ML-DFT (r2SCAN) gives LaYGe4Te2Au4 (P312) a resistivity times mean free path along worst axis of 142 ×10⁻¹⁶ Ω m².